Estimates for ideal, clean interfaces

With ML-predicted r²SCAN+rVV10, we obtain for trigonal CdAs2O6(10-10) covered by hexagonal TiSe(10-10) (remark: this method failed a lab check: work of separation) an ideal work of separation of 2.9 J/m².
With ML-predicted r²SCAN+rVV10, we obtain for stannite Cu2CdGeTe4(103) covered by hexagonal MoS2(0001) an ideal work of separation of 0.26 J/m².
With ML-predicted r²SCAN+rVV10, we obtain for tetragonal NbAs(001) covered by 1T-PdTe2(0001) an ideal work of separation of 2.73 J/m².
Calculations on I41/amd YSi2(101) on R-3m KSmS2(10-11) with ML-predicted r²SCAN+rVV10 (remark: this method failed a lab check: work of separation) yield an ideal work of separation of 0.95 J/m².
With ML-predicted r²SCAN+rVV10, we obtain for cubic BaSnO3(100) covered by β′-TaRu(111) (remark: this method failed a lab check: work of separation) an ideal work of separation of 3.25 J/m².
With ML-predicted r²SCAN+rVV10, we obtain for CuZn(110) deposited on Zr-terminated aluminium diboride-type ZrB2(0001) (remark: this method has passed no lab check, and failed one on pairs that react) an ideal work of separation of 3.7 J/m².
Calculations on orthorhombic ZrSi(010) covered by marcasite-type CuSe2(010) with ML-predicted r²SCAN+rVV10 yield an ideal work of separation of 1.46 J/m².
Calculations on orthorhombic SrCaGe(001) covered by cubic YP(100) with ML-predicted r²SCAN+rVV10 (remark: this method failed a lab check: work of separation) yield an ideal work of separation of 0.86 J/m².
Calculations on tetragonal InPS4(100) covered by tetragonal TaO2(110) with ML-predicted r²SCAN+rVV10 (remark: this method failed a lab check: work of separation) yield an ideal work of separation of 1.29 J/m².
Calculations on tetragonal WSi2(110) covered by trigonal SiTe2(0001) with ML-predicted r²SCAN+rVV10 yield an ideal work of separation of 1.52 J/m².
With ML-predicted r²SCAN+rVV10, we obtain for Pnma TiSi(001) on Pm-3m Ni3Si(100) an ideal work of separation of 4.36 J/m².
Calculations on orthorhombic PdSe2(001) covered by fcc Cu(100) with ML-predicted r²SCAN+rVV10 (remark: this method failed a lab check: work of separation) yield an ideal work of separation of 1.5 J/m².
With ML-predicted r²SCAN+rVV10, we obtain for tetragonal Nb3B2(100) covered by A15 Cr3Si(110) an ideal work of separation of 5.72 J/m².
Calculations on Pm-3m YPt3(100) on I4/mmm Ba2ZrO4(110) with ML-predicted r²SCAN+rVV10 (remark: this method failed a lab check: work of separation) yield an ideal work of separation of 1.4 J/m².
Calculations on P63/mmc Ti(10-11) on P21/c BaO2H2(001) with ML-predicted r²SCAN+rVV10 (remark: this method failed a lab check: work of separation) yield an ideal work of separation of 1.54 J/m².
With ML-predicted r²SCAN+rVV10, we obtain for P6/mmm NbB2(11-20) on I4/mmm KAgO(110) (remark: this method failed a lab check: work of separation) an ideal work of separation of 1.81 J/m².
Calculations on cubic MnS(100) covered by tetragonal W5Si3(101) with ML-predicted r²SCAN+rVV10 (remark: this method failed a lab check: work of separation) yield an ideal work of separation of 1.85 J/m².
Calculations on rhombohedral GaF3(10-14) covered by hexagonal HfB2(10-11) with ML-predicted r²SCAN+rVV10 (remark: this method failed a lab check: work of separation) yield an ideal work of separation of 1.84 J/m².
Calculations on Fm-3m Ag(111) on Pm-3m YB6(111) with ML-predicted r²SCAN+rVV10 yield an ideal work of separation of 1.64 J/m².
Calculations on Ru(0001) deposited on sinoite-type Si2N2O(010) with ML-predicted r²SCAN+rVV10 (remark: this method failed its lab check) yield an ideal work of separation of 2.55 J/m².
With ML-predicted r²SCAN+rVV10, we obtain for P63/mmc Dy(0001) on P21/m MoTe2(001) an ideal work of separation of 1.94 J/m².
Calculations on R-3m KLaO2(0001) on F-43m ZnS(110) with ML-predicted r²SCAN+rVV10 yield an ideal work of separation of 0.19 J/m².
Calculations on hexagonal GaS(0001) covered by cubic SrSe(100) with ML-predicted r²SCAN+rVV10 yield an ideal work of separation of 0.27 J/m².
With ML-predicted r²SCAN+rVV10, we obtain for rhombohedral RbSmO2(10-14) covered by B2 TbMg(110) (remark: this method failed a lab check: work of separation) an ideal work of separation of 0.74 J/m².